Compound & Method & Remark & Density [g/cm³] \\
\hline
melt-quenched amorphous Ta₈Ga₆Te₈₆ & ML-r²SCAN+rVV10 & a learned potential made the glass & 5.80 \\
melt-quenched amorphous (B₂O₃)₀.₇₉(Al₂O₃)₀.₂₁ & ML-r²SCAN+rVV10 & a learned potential made the glass & 2.05 \\
melt-quenched amorphous Ge₄₇Te₁₂Se₂₀S₂₁ & ML-r²SCAN+rVV10 & a learned potential made the glass & 4.48 \\
melt-quenched amorphous As₂₇Sb₁₉Se₅₄ & ML-r²SCAN+rVV10 & a learned potential made the glass & 4.83 \\
a-Ca₄₉Mo₁₆Si₂₇B₈ & ML-DFT (r2SCAN) & a learned potential made the glass & 2.69 \\
melt-quenched amorphous In₄₇Y₂Te₅₁ & ML-r²SCAN+rVV10 & a learned potential made the glass & 5.87 \\
melt-quenched amorphous Ge₃₁Sb₂₁Se₄₄S₄ & ML-r²SCAN+rVV10 & a learned potential made the glass & 4.94 \\
melt-quenched amorphous In₂₂Sb₁₂Se₆₆ & ML-r²SCAN+rVV10 & a learned potential made the glass & 5.27 \\
melt-quenched amorphous (ZrO₂)₀.₅₇₈(WO₃)₀.₃₁₁(Ga₂O₃)₀.₁₁₁ & ML-r²SCAN+rVV10 & a learned potential made the glass & 5.66 \\
melt-quenched amorphous (Al₂O₃)₀.₃₇₉(Sc₂O₃)₀.₂₃₄(HfO₂)₀.₂₉(SiO₂)₀.₀₉₇ & ML-r²SCAN+rVV10 & a learned potential made the glass & 4.69 \\
melt-quenched amorphous Ni₁₉Ta₄Si₅₅B₂₂ & ML-DFT (r2SCAN) & a learned potential made the glass & 5.13 \\
melt-quenched amorphous Ga₂₆Ge₃₉Si₁₁Te₂₄ & ML-r²SCAN+rVV10 & a learned potential made the glass & 5.16 \\
melt-quenched amorphous Ge₉Sb₆S₈₅ & ML-r²SCAN+rVV10 & a learned potential made the glass & 2.47 \\
amorphous Hf79B21 oxide & ML-r²SCAN+rVV10 & a learned potential made the glass & 8.31 \\
melt-quenched amorphous (B₂O₃)₀.₃₂₄(SiO₂)₀.₅₆₁(P₂O₅)₀.₁₁₅ & ML-r²SCAN+rVV10 & a learned potential made the glass & 2.13 \\
melt-quenched amorphous (Ta₂O₅)₀.₆₂(B₂O₃)₀.₃₆(Al₂O₃)₀.₀₂ & ML-r²SCAN+rVV10 & a learned potential made the glass & 5.88 \\
amorphous Si56Al44 oxynitride with 50% N & ML-r²SCAN+rVV10 & a learned potential made the glass & 2.95 \\
melt-quenched amorphous As₁₂Sb₅₉Te₂₉ & ML-r²SCAN+rVV10 & a learned potential made the glass & 6.00 \\
a-Co₄₈Ti₄₁B₁₁ & ML-DFT (r2SCAN) & a learned potential made the glass & 6.64 \\
melt-quenched amorphous In₁₃Sn₇Te₄₈S₃₂ & ML-r²SCAN+rVV10 & a learned potential made the glass & 5.12 \\
melt-quenched amorphous In₃₁Sb₅Se₆₄ & ML-r²SCAN+rVV10 & a learned potential made the glass & 5.41 \\
amorphous Sb33Se32Te20S15 & ML-r²SCAN+rVV10 & a learned potential made the glass & 5.14 \\
melt-quenched amorphous (Ta₂O₅)₀.₅₁₃(BaO)₀.₃₁₉(Bi₂O₃)₀.₁₆₈ & ML-r²SCAN+rVV10 & a learned potential made the glass & 7.53 \\
melt-quenched amorphous (La₂O₃)₀.₄₉₆(Y₂O₃)₀.₂₁₄(TiO₂)₀.₂₉₁ & ML-r²SCAN+rVV10 & a learned potential made the glass & 5.68 \\
melt-quenched amorphous (HfO₂)₀.₉₆₉(Nb₂O₅)₀.₀₃₁ & ML-r²SCAN+rVV10 & a learned potential made the glass & 9.23 \\
a-Ta2O5-SiO2-Al2O3-HfO2 (molar ratio 34:51.4:4.9:9.7) & ML-r²SCAN+rVV10 & a learned potential made the glass & 5.38 \\
a-Y₃₁Fe₁₈Nb₁₄B₃₇ & ML-DFT (r2SCAN) & a learned potential made the glass & 5.40 \\
melt-quenched amorphous (SrO)₀.₅₂₈(Al₂O₃)₀.₂₁₅(B₂O₃)₀.₁₇₄(SiO₂)₀.₀₈₃ & ML-r²SCAN+rVV10 & a learned potential made the glass & 3.42 \\
melt-quenched amorphous Hf₀.₄₉B₀.₄₇Zr₀.₀₄O₁.₃₂₈N₀.₂₉₁ & ML-r²SCAN+rVV10 & a learned potential made the glass & 6.54 \\
melt-quenched amorphous (Al₂O₃)₀.₆₉₅(SnO₂)₀.₃₀₅ & ML-r²SCAN+rVV10 & a learned potential made the glass & 4.04 \\
melt-quenched amorphous (ZrO₂)₀.₅₁₅(Bi₂O₃)₀.₂₂₇(PbO)₀.₂₅₈ & ML-r²SCAN+rVV10 & a learned potential made the glass & 7.12 \\
melt-quenched amorphous (SiO₂)₀.₆₅₈(Al₂O₃)₀.₁₉₅(K₂O)₀.₁₁₄(Na₂O)₀.₀₃₄ & ML-r²SCAN+rVV10 & a learned potential made the glass & 2.30 \\